| formula | symmetry | system | method | remark | result |
|---|---|---|---|---|---|
| Hf3N4 | P63/m | - | ML-r²SCAN | - | static dielectric constant 21 |
| amorphous Ge42Si8Se50 | - | - | ML-r2SCAN+D3 | a learned potential made the glass | formation energy -0.1 eV/atom |
| Cd7ZnTe8 | F-43m | Sm on Cd's site | ML-r2SCAN+rVV10 with HSE06 band edges | further charges may be stable; 4f levels left out | transition level above valence band (+1/0) 1.6 eV |
| La$_3$Si$_6$N$_{11}$ | P4bm, #100 | neutral Si vacancy, Si-rich conditions | ML-r²SCAN | - | formation energy 8.8 eV |